compound & symmetry & functional & phonon contribution to the Helmholtz free energy (T = 200 K) [meV atom⁻¹] \\
\hline
V₃Ni₂₀B₆ & Fm3̄m & ML-r2SCAN meta-GGA & 39.9 \\
Cs₅La₅Mo₂Se₃Cl₁₀O₁₅ & Cm & ML-r2SCAN+rVV10 & 19.1 \\
Ac₂(CN₂)₃ & I4₁/a & ML-r2SCAN meta-GGA & 88.3 \\
Ca₂Mg₂LiP₃ & P6₃/mmc & ML-r2SCAN meta-GGA & 30.6 \\
Ba2SeTe & R-3m & ML-r2SCAN+rVV10 & -24.8 \\
MgSbTe & P2₁3 & ML-r2SCAN meta-GGA & -7.9 \\
Sr₃DyAlO₆ & R3̄c & ML-r2SCAN meta-GGA & 43.4 \\
Ba₂Mn₂O₅ & Pbam & ML-r2SCAN+U & 41.3 \\
Sn₂WF₈ & Cm & ML-r2SCAN+U+rVV10 & 20.8 \\
Ca3AlP3 & P63/m & ML-r2SCAN meta-GGA & 23.4 \\
GaSi₆N₉ & Cmcm & ML-r2SCAN meta-GGA & 106.8 \\
BeCaV2O7 & Pnma & ML-r2SCAN meta-GGA & 71.7 \\